Task: estimate the ML-r2SCAN on a learned potential's paths result for oxygen vacancy (Va(O)) diffusion in orthorhombic perovskite O₃SrZr [Pnma] (ion charge: -2, path: the easiest).
Answer: migration barrier E_m 0.6 eV

Q: What does ML-r2SCAN+rVV10 on a learned potential's paths give for Se migration by the interstitial mechanism in CrAsSe [P213] (path: the easiest)?
A: The migration barrier E_m is 0.5 eV.

Task: estimate the ML-r2SCAN on a learned potential's paths result for O migration by the vacancy mechanism in Ba2CdUO6 [Fm-3m] (charge: -2, path: the easiest).
Answer: migration barrier E_m 0.6 eV

Q: What does ML-r2SCAN on a learned potential's paths give for silver vacancy (Va(Ag)) diffusion in AgN₂O₆Rb [P2₁/c] (ion charge: 2, path: the easiest)?
A: The migration barrier E_m is 0.6 eV.

Task: estimate the ML-r2SCAN+rVV10 on a learned potential's paths result for interstitial selenium (Seᵢ) diffusion in GaLi₆Se₁₃V₉ [P-1] (path: the easiest).
Answer: migration barrier E_m 0.6 eV

Q: What does ML-r2SCAN on a learned potential's paths give for interstitial oxygen (Oᵢ) diffusion in InOSn₂ [Cmcm] (path: the easiest)?
A: The migration barrier E_m is 0.6 eV.

Q: What does ML-r2SCAN on a learned potential's paths give for Al migration by the vacancy mechanism in Al3MgRu2 [P4/mmm] (path: the easiest)?
A: The migration barrier E_m is 1.0 eV.

Task: estimate the ML-r2SCAN+U on a learned potential's paths result for interstitial oxygen (Oᵢ) diffusion in LaMoO₃ [Pnma] (ion charge: -2, path: the easiest).
Answer: migration barrier E_m 0.6 eV